Rough figures, taken from calculations and perturbed at random

Crystal	Symmetry	Case	Method	Remark	Result
cubic diamond (C)	-	substitutional Be adjacent to substitutional Be (Be_C–Be_C)	approximate HSE06	-	(1+/0) level relative to the valence band maximum 0.28 eV
monoclinic ordered Hf₀.₅Zr₀.₅O₂	Pc	La on the Hf site adjacent to Ta on the Hf site (La_Hf–Ta_Hf), ordered alloy	approximate HSE06	some electrons of La_Hf–Ta_Hf(-3) may be the host's own	(2−/3−) level relative to the valence band maximum 5.3 eV
alpha-Al2O3	R-3c	Mg on Al's site next to a vacancy of Al	approximate HSE06	Mg_Al–v_Al(-4) may not be converged; Mg_Al–v_Al can rearrange into a lower defect; v_Al can rearrange into a lower defect	pairing energy (positive = bound) for Mg_Al¹⁻ + V_Al³⁻ -> (Mg_Al-V_Al)⁴⁻ -1.45 eV
Si	-	C interstitial adjacent to the O interstitial (Cᵢ–Oᵢ)	approximate HSE06	-	pairing energy (positive = bound) for EF at the CBM 1.78 eV
4H-SiC	P6₃mc	Mg on the Si site adjacent to the F interstitial (Mg_Si–Fᵢ)	approximate HSE06	-	pairing energy (positive = bound) for EF at the VBM 1.62 eV
MgO	-	Sc on the Mg site adjacent to Ti on the Mg site (Sc_Mg–Ti_Mg)	approximate HSE06	-	pairing energy (positive = bound) for Sc_Mg⁰ + Ti_Mg⁰ -> (Sc_Mg-Ti_Mg)⁰ 0.76 eV
bixbyite In2O3	Ia-3	F on O's site next to a vacancy of In	approximate HSE06	the host may rearrange around F_O–v_In(+1)	(1+/2−) level relative to the valence band maximum 1.94 eV
hexagonal La₂O₃	P-3m1	Al on the La site adjacent to Ge on the La site (Al_La–Ge_La)	approximate HSE06	-	pairing energy (positive = bound) for Al_La⁰ + Ge_La¹⁺ -> (Al_La-Ge_La)¹⁺ 0.13 eV
rhombohedral LaAlO3	R-3c	F on O's site next to Mg on Al's site	approximate HSE06	-	pairing energy (positive = bound) for F_O¹⁺ + Mg_Al¹⁻ -> (F_O-Mg_Al)⁰ 0.18 eV
α-quartz GeO₂	-	interstitial Li (Liᵢ) diffusion, q=+1	approximate r2SCAN	-	barrier to migration in the [0 0 1] direction 0.05 eV
zinc-blende Si₀.₅Ge₀.₅	F-43m	P on the Ge site adjacent to P on the Si site (P_Ge–P_Si), ordered alloy	approximate HSE06	P_Ge–P_Si can rearrange into a lower defect; P_Si(+1) can rearrange into a lower defect	pairing energy (positive = bound) for neutral defects 0.85 eV
polar orthorhombic HfO₂	Pca2₁	C on the O site adjacent to N on the O site (C_O–N_O)	approximate HSE06	-	pairing energy (positive = bound) for C_O²⁺ + N_O¹⁻ -> (C_O-N_O)¹⁺ 2.34 eV